Q: What does ML-r²SCAN with HSE06 band edges give for a NbRh3 contact on Si (111), with P segregated at the interface (remark: this method failed a lab check)?
A: The electron injection barrier is 0.6 eV.

Q: What does ML-r²SCAN with HSE06 band edges give for a Cu2As contact on AlGaN2 (000-1) (remark: this method failed a lab check)?
A: The electron injection barrier is 2.8 eV.

Q: What does ML-r²SCAN with HSE06 band edges give for a RuSb contact on Ge (100) (remark: this method failed a lab check)?
A: The electron injection barrier is 0.7 eV.

Task: estimate the ML-r²SCAN with HSE06 band edges result for an AuGa2 contact on Si (100), with P segregated at the interface (remark: this method failed a lab check).
Answer: electron injection barrier 0.5 eV